Values estimated by a neural network for real and hypothetical materials (not first-principles results):

ML-r2SCAN gives amorphous Na47.7Sc5.8Zr4.7O41.9 (remark: a learned potential made the glass) a static dielectric constant of 10.

ML-r2SCAN predicts that K2SrHfO4 in P2/m, monoclinic has a predicted band gap of 3.9 eV.

ML-r2SCAN gives a Nb6FePd(221) slab in Pm-3, cubic a work function of 3.8 eV.

ML-r2SCAN+rVV10, without spin-orbit coupling, averaged at 300 K, over all directions predicts that Sn2SiSe4 in P21/c, monoclinic has a mean hole mass of 0.9 mₑ.